Estimates for ideal, clean interfaces

{"formula": "CuSe2 (010) (Pnnm) grown on Rh (100) (Fm-3m)", "xc": "estimated r2SCAN+rVV10", "work of separation W_sep [J m-2]": 3.09}
{"formula": "Tl (0001) (P63/mmc) grown on Zr2Se (010) (Pnnm)", "xc": "estimated r2SCAN+rVV10", "work of separation W_sep [J m-2]": 1.68}
{"formula": "RuO2 (110) (rutile type) with a TiN (001) overlayer", "xc": "estimated r2SCAN+rVV10", "remark": "this method has passed no lab check, and failed one on pairs that react", "work of separation W_sep [J m-2]": 2.69}
{"formula": "Fm-3m Cu(111) on P63/mmc Lu(10-10)", "xc": "estimated r2SCAN+rVV10", "work of separation W_sep [J m-2]": 3.33}
{"formula": "Pm-3m HfIr3(111) on Fm-3m ThN(111)", "xc": "estimated r2SCAN+rVV10", "work of separation W_sep [J m-2]": 4.41}
{"formula": "Ta5N6 (10-10) (P63/mcm) grown on Ti (10-11) (P63/mmc)", "xc": "estimated r2SCAN+rVV10", "work of separation W_sep [J m-2]": 5.53}
{"formula": "BaSi2O5 (100) (Pnma) grown on ZrMo2O8 (20-1) (C2/c)", "xc": "estimated r2SCAN+rVV10", "work of separation W_sep [J m-2]": 0.26}
{"formula": "Pt-terminated PtCoO2 (0001) (delafossite type) with an In (101) overlayer", "xc": "estimated r2SCAN+rVV10", "remark": "this method has passed no lab check, and failed one on pairs that react", "work of separation W_sep [J m-2]": 4.08}
{"formula": "Pm-3m NdCd(110) on R-3m B13C2(0001)", "xc": "estimated r2SCAN+rVV10", "work of separation W_sep [J m-2]": 3.04}
{"formula": "BaTiO3 (110) (P4mm) grown on CuGaSe2 (101) (I-42d)", "xc": "estimated r2SCAN+rVV10", "work of separation W_sep [J m-2]": 0.72}
{"formula": "P63/mmc PdTe(0001) on Pm-3n Nb3Ge(111)", "xc": "estimated r2SCAN+rVV10", "work of separation W_sep [J m-2]": 3.46}
{"formula": "ScB12 (111) (Fm-3m) grown on ScB2 (0001) (P6/mmm)", "xc": "estimated r2SCAN+rVV10", "work of separation W_sep [J m-2]": 7.26}
{"formula": "Immm RbO(001) on R-3m NaHoS2(10-14)", "xc": "estimated r2SCAN+rVV10", "work of separation W_sep [J m-2]": 0.26}
{"formula": "NaTaO3 (010) (orthorhombic perovskite type) with a Pb (001) overlayer", "xc": "estimated r2SCAN+rVV10", "remark": "this method failed a lab check: a work of adhesion's change between two substrates", "work of separation W_sep [J m-2]": 0.37}
{"formula": "Cu (100) (Fm-3m) grown on PtSn2 (111) (Fm-3m)", "xc": "estimated r2SCAN+rVV10", "work of separation W_sep [J m-2]": 1.9}
{"formula": "Mg (0001) (P63/mmc) grown on SiTe2 (0001) (P-3m1)", "xc": "estimated r2SCAN+rVV10", "work of separation W_sep [J m-2]": 1.08}
{"formula": "HfSi (001) (Pnma) grown on Ca4Bi2O (001) (I4/mmm)", "xc": "estimated r2SCAN+rVV10", "remark": "this method failed a lab check: work of separation", "work of separation W_sep [J m-2]": 0.99}
{"formula": "Ca (100) (Fm-3m) grown on ZnIn2Se4 (100) (I-4)", "xc": "estimated r2SCAN+rVV10", "remark": "this method failed a lab check: work of separation", "work of separation W_sep [J m-2]": 2.58}
{"formula": "TiAl3 (112) (I4/mmm) grown on Pd (110) (Fm-3m)", "xc": "estimated r2SCAN+rVV10", "work of separation W_sep [J m-2]": 4.33}
{"formula": "Cr (100) (Im-3m) grown on Nb (100) (Im-3m)", "xc": "estimated r2SCAN+rVV10", "work of separation W_sep [J m-2]": 3.44}
{"formula": "LaRu2 (111) (Fd-3m) grown on MgV2O6 (001) (C2/m)", "xc": "estimated r2SCAN+rVV10", "remark": "this method failed a lab check: work of separation", "work of separation W_sep [J m-2]": 2.33}
{"formula": "MnTiO3 (0001) (R-3) grown on Al4CO4 (110) (Cmc21)", "xc": "estimated r2SCAN+rVV10", "work of separation W_sep [J m-2]": 1.48}
{"formula": "Fm-3m VH2(110) on P63/mmc AuSn(10-11)", "xc": "estimated r2SCAN+rVV10", "work of separation W_sep [J m-2]": 1.77}
{"formula": "Co (111) (Fm-3m) grown on PtGe2 (101) (Pnnm)", "xc": "estimated r2SCAN+rVV10", "work of separation W_sep [J m-2]": 2.94}